Values estimated by a neural network (not first-principles results):

amorphous Ta60Al29Hf11 oxide was studied in ML-r²SCAN+rVV10 (remark: a learned potential made the glass), where its volumetric mass density equals 6.87 g cm⁻³.
amorphous Nb₀.₅₂Sr₀.₄₈O₁.₂₉N₀.₃₂ was studied in ML-r²SCAN+rVV10 (remark: a learned potential made the glass), where its volumetric mass density equals 4.67 g cm⁻³.
Within ML-r²SCAN+rVV10, amorphous WO₃–B₂O₃ (94.7 mol% WO₃, 5.3 mol% B₂O₃) (remark: a learned potential made the glass) is found to have a volumetric mass density of 5.15 g cm⁻³.
amorphous Si₂₉Te₇₁ (at.%) was studied in ML-r²SCAN+rVV10 (remark: a learned potential made the glass), where its volumetric mass density equals 4.51 g cm⁻³.
Within ML-r²SCAN+rVV10, amorphous Si₀.₅₄Al₀.₂₃Zr₀.₂₃O₁.₀₄N₀.₅₆ (remark: a learned potential made the glass) is found to have a volumetric mass density of 3.50 g cm⁻³.
Within ML-r²SCAN+rVV10, amorphous Ge₂₉Sb₃₃Te₃₈ (at.%) (remark: a learned potential made the glass) is found to have a volumetric mass density of 5.76 g cm⁻³.
Within ML-r²SCAN+rVV10, amorphous Hf₀.₅₁Zr₀.₄₉O₀.₈N₀.₈ (remark: a learned potential made the glass) is found to have a volumetric mass density of 7.88 g cm⁻³.
Within ML-r²SCAN+rVV10, amorphous Zr₂₀As₄₁Te₃₉ (at.%) (remark: a learned potential made the glass) is found to have a volumetric mass density of 5.36 g cm⁻³.
amorphous SiO₂-HfO₂-TiO₂ (molar ratio 52:28:20) was studied in ML-r²SCAN+rVV10 (remark: a learned potential made the glass), where its volumetric mass density equals 4.34 g cm⁻³.
Within ML-r²SCAN+rVV10, amorphous Ta₂O₅-Nb₂O₅ (molar ratio 80:20) (remark: a learned potential made the glass) is found to have a volumetric mass density of 6.77 g cm⁻³.
amorphous Y59Zr24Hf17 oxide was studied in ML-r²SCAN+rVV10 (remark: a learned potential made the glass), where its volumetric mass density equals 5.99 g cm⁻³.
amorphous Ge₃₄Te₃₀Se₃₆ (at.%) was studied in ML-r²SCAN+rVV10 (remark: a learned potential made the glass), where its volumetric mass density equals 4.80 g cm⁻³.
Within ML-DFT (r2SCAN), amorphous Co₆₀Pb₄₀ (remark: a learned potential made the glass) is found to have a volumetric mass density of 9.88 g cm⁻³.
Within ML-r²SCAN+rVV10, amorphous La52Si36Ti12 oxide (remark: a learned potential made the glass) is found to have a volumetric mass density of 4.89 g cm⁻³.
amorphous W₇₇N₂₃ (at.%) was studied in ML-DFT (r2SCAN) (remark: a learned potential made the glass), where its volumetric mass density equals 16.55 g cm⁻³.
Within ML-r²SCAN+rVV10, amorphous Ta₀.₈₃La₀.₁₇O₁.₆₁N₀.₄₈ (remark: a learned potential made the glass) is found to have a volumetric mass density of 8.02 g cm⁻³.